Estimated by a model fitted to DFT

Q: What does ML-HSE06 give for Al_{Ga}–F_{i} in beta-Ga2O3?
A: The binding energy (positive if they attract) (Al_Ga(0) + F_i(+1) → Al_Ga–F_i(+1)) is 0.13 eV.

Q: What does estimated HSE06 give for Si_{Hf}–Cr_{i} in baddeleyite-type HfO2?
A: The binding energy (positive if they attract) (between neutral defects) is 1.42 eV.

Q: What does estimated HSE06 give for As_{Si}–B_{Si} in alpha-quartz SiO2?
A: The binding energy (positive if they attract) (As_Si(-1) + B_Si(-1) → As_Si–B_Si(-2)) is -0.58 eV.

Q: What does ML-estimated HSE06 give for Ge_{Zn}–Ti_{Zn} in ZnO?
A: The binding energy (positive if they attract) (Ge_Zn(+2) + Ti_Zn(+2) → Ge_Zn–Ti_Zn(+4)) is -1.66 eV.

Task: estimate the surrogate HSE06 result for Ga_{Al}–Sn_{Al} in AlN.
Answer: binding energy (positive if they attract) (Ga_Al(0) + Sn_Al(-1) → Ga_Al–Sn_Al(-1)) 0.06 eV

Q: What does surrogate HSE06 give for Mg_{Si}–Pt_{Si} in Si?
A: The binding energy (positive if they attract) (Mg_Si(-2) + Pt_Si(0) → Mg_Si–Pt_Si(-2)) is 1.14 eV.

Q: What does ML-estimated HSE06 give for Ge_{C}–Pd_{C} in 4H-SiC?
A: The binding energy (positive if they attract) (Ge_C(0) + Pd_C(+2) → Ge_C–Pd_C(+2)) is 0.31 eV.

Task: estimate the ML-predicted HSE06 result for Al_{Si}–La_{Si} in beta-Si3N4.
Answer: binding energy (positive if they attract) (Al_Si(-1) + La_Si(-1) → Al_Si–La_Si(-2)) -0.66 eV

Task: estimate the ML-predicted HSE06 result for Ti_{Zr}–Fe_{i} in m-ZrO2.
Answer: binding energy (positive if they attract) (between neutral defects) 0.73 eV

Task: estimate the ML-predicted HSE06 result for Sn_{Al}–Y_{Al} in sapphire (Al2O3).
Answer: binding energy (positive if they attract) (Sn_Al(+1) + Y_Al(0) → Sn_Al–Y_Al(+1)) 0.12 eV

Task: estimate the estimated HSE06 result for As_{Ga}–Ga_{i} in GaN.
Answer: binding energy (positive if they attract) (As_Ga(+2) + Ga_i(+3) → As_Ga–Ga_i(+5)) -2.6 eV

Q: What does ML-HSE06 give for Sr_{Be}–V_{Be} in wurtzite BeO (space group #186)?
A: The binding energy (positive if they attract) (Fermi level at the valence band's top) is 1.67 eV.